Surrogate-model predictions for materials that may not exist (not calculations).

We ran ML-r2SCAN+U shifted to the HSE06 gap on trigonal CsW(SO4)2 (P-3) and found that its refractive index at 589 nm (along c) is 1.70.

We ran ML-r2SCAN+rVV10 shifted to the HSE06 gap on orthorhombic Ba2MnCd12Te10S5 (Pnma) and found that its refractive index at 589 nm (along c) is 2.92.

We ran ML-r2SCAN shifted to the HSE06 gap on Na2GaIO6 (R3) and found that its refractive index at 589 nm (along c) is 1.75.

We ran ML-r2SCAN shifted to the HSE06 gap+SOC on triclinic Ba3Li2YB3C2O13 (P-1) and found that its refractive index at 589 nm (along c) is 1.73.

When orthorhombic PuBr3Cl (Cmcm) is calculated with ML-r2SCAN+rVV10 shifted to the HSE06 gap, the refractive index at 589 nm (along c) is 2.32.

We ran ML-r2SCAN+rVV10 shifted to the HSE06 gap on BaBe4ZnAs2S3 (P212121) and found that its refractive index at 589 nm (along c) is 2.79.

When BiRhO3 (P4mm) is calculated with ML-r2SCAN+U shifted to the HSE06 gap, the refractive index at 589 nm (along c) is 2.93.

We ran ML-r2SCAN+rVV10 shifted to the HSE06 gap on orthorhombic KNa3Sr3Zr4Se13 (Imma) and found that its refractive index at 589 nm (along c) is 2.92.

When orthorhombic GaO(NH2) (Pmm2) is calculated with ML-r2SCAN+rVV10 shifted to the HSE06 gap, the refractive index at 589 nm (along c) is 1.77.

When triclinic Li2CuBN2 (P-1) is calculated with ML-r2SCAN+rVV10 shifted to the HSE06 gap, the refractive index at 589 nm (along c) is 2.25.

When triclinic RbLi2PSe4 (P-1) is calculated with ML-r2SCAN+rVV10 shifted to the HSE06 gap, the refractive index at 589 nm (along c) is 2.28.

We ran ML-r2SCAN+U shifted to the HSE06 gap on tetragonal SeH3CeO7Fe (P41) and found that its refractive index at 589 nm (along c) is 1.79.

When trigonal KLaNiBr6 (P-31c) is calculated with ML-r2SCAN+rVV10 shifted to the HSE06 gap, the refractive index at 589 nm (along c) is 1.80.

When orthorhombic RbK2CuS2 (Pnnm) is calculated with ML-r2SCAN+rVV10 shifted to the HSE06 gap, the refractive index at 589 nm (along c) is 1.96.

When rhombohedral ZrFe2Ni2SnO8 (R-3) is calculated with ML-r2SCAN+U shifted to the HSE06 gap, the refractive index at 589 nm (along c) is 2.21.

We ran ML-r2SCAN shifted to the HSE06 gap on Cu2HfO5 (C2/m) and found that its refractive index at 589 nm (along c) is 3.10.

When rhombohedral GaFeO3 (R3c) is calculated with ML-r2SCAN+U shifted to the HSE06 gap, the refractive index at 589 nm (along c) is 2.18.

When orthorhombic BaTi2F11 (Ima2) is calculated with ML-r2SCAN shifted to the HSE06 gap, the refractive index at 589 nm (along c) is 1.56.

When orthorhombic SrEuHf2O6 (Cmmm) is calculated with ML-r2SCAN shifted to the HSE06 gap, the refractive index at 589 nm (along c) is 2.07.

We ran ML-r2SCAN shifted to the HSE06 gap+SOC on monoclinic SeMg2AsSb (P21) and found that its refractive index at 589 nm (along c) is 3.25.

We ran ML-r2SCAN+rVV10 shifted to the HSE06 gap on Ba2CeAg2Se5 (C2/m) and found that its refractive index at 589 nm (along c) is 3.10.

We ran ML-r2SCAN shifted to the HSE06 gap on orthorhombic K2HNd(BO3)2 (Pbcm) and found that its refractive index at 589 nm (along c) is 1.65.

When monoclinic Cs6In2BiI15O45 (P21) is calculated with ML-r2SCAN shifted to the HSE06 gap, the refractive index at 589 nm (along c) is 1.93.

We ran ML-r2SCAN shifted to the HSE06 gap on RbTlZrF6 (P312) and found that its refractive index at 589 nm (along c) is 1.51.

We ran ML-r2SCAN shifted to the HSE06 gap on trigonal ZnTlCuF6 (P-31c) and found that its refractive index at 589 nm (along c) is 1.62.

When rhombohedral Ba2AlCoO8 (R-3) is calculated with ML-r2SCAN shifted to the HSE06 gap, the refractive index at 589 nm (along c) is 2.52.

When orthorhombic Li(NH3)I (Cmc21) is calculated with ML-r2SCAN+rVV10 shifted to the HSE06 gap, the refractive index at 589 nm (along c) is 1.76.

When Ba9CuO14 (P-1) is calculated with ML-r2SCAN shifted to the HSE06 gap, the refractive index at 589 nm (along c) is 2.21.

When monoclinic Sr2ScF7 (P21/c) is calculated with ML-r2SCAN+rVV10 shifted to the HSE06 gap, the refractive index at 589 nm (along c) is 1.52.

When monoclinic Mg2UZnO6 (C2) is calculated with ML-r2SCAN shifted to the HSE06 gap, the refractive index at 589 nm (along c) is 2.00.

When orthorhombic SrCrF5 (P212121) is calculated with ML-r2SCAN+U shifted to the HSE06 gap, the refractive index at 589 nm (along c) is 1.52.

When tetragonal Li2CrNpF8 (I-4m2) is calculated with ML-r2SCAN shifted to the HSE06 gap, the refractive index at 589 nm (along c) is 1.55.